Learned estimates of DFT results for materials that may not exist (not calculations).

1. Ba4CeZn3O12 (P-3m1): ML-DFT-HSE06 predicted band gap 0.00 eV
2. CdBeSi2N4 (Pmn2_1): ML-DFT-HSE06 predicted band gap 4.33 eV
3. Zr3Zn2Sn2GeO12 (Pm): ML-evGW0 predicted band gap 4.22 eV
4. ordered Cd0.5Zn0.5In2SnAs4 (P-4): ML-DFT-HSE06 predicted band gap 0.44 eV
5. ordered Cs2.5Na1.5Cr2Ge3O (P-1): ML-HSE06+D3 predicted band gap 0.42 eV
6. CaPdIn2Ge (I4mm): ML-DFT-HSE06 predicted band gap 0.00 eV
7. LaBiLu2O6 (R3): ML-DFT-HSE06 predicted band gap 4.44 eV
8. C2H10ClF2O2P (P2_1): ML-DFT-HSE06 predicted band gap 7.65 eV
9. Sn12Ge4O31Se (Fmm2): ML-DFT-HSE06 predicted band gap 1.52 eV
10. CaTm2Te4 (P2/m): ML-DFT-HSE06 (remark: 4f levels left out) predicted band gap 1.23 eV
11. Rb2CaMn2S4 (C2/m): ML-DFT-HSE06 predicted band gap 3.20 eV
12. La7Hg2Se2 (Imm2): ML-DFT-HSE06 predicted band gap 0.00 eV
13. Ti2MgAu2Se5 (P3m1): ML-HSEsol predicted band gap 0.28 eV
14. MgCd5S6 (C2): ML-DFT-HSE06 predicted band gap 2.48 eV
15. Ti7Pd24Se42S4 (P4mm): ML-DFT-HSE06 predicted band gap 0.00 eV
16. YSb (Immm): ML-DFT-HSE06 predicted band gap 0.00 eV
17. Zn2Ti2O5 (P2/m): ML-DFT-HSE06 predicted band gap 0.29 eV
18. Zn2Al2Se5 (C2): ML-DFT-HSE06 predicted band gap 3.02 eV
19. Y17MnGa5ZrO36 (Cm): ML-DFT-HSE06 predicted band gap 3.76 eV
20. SrCaVMoO6 (P2_1): ML-DFT-HSE06 predicted band gap 1.07 eV
21. Mg7Cd8GeTe8S8 (Cm): ML-HSEsol predicted band gap 1.59 eV
22. Sr2Y3ScNi3Se9 (R3m): ML-DFT-HSE06 predicted band gap 0.47 eV
23. Mg2HgSe3 (Cmc2_1): ML-DFT-HSE06 predicted band gap 2.31 eV
24. Zr3SnO (F-43m): ML-DFT-HSE06 predicted band gap 0.00 eV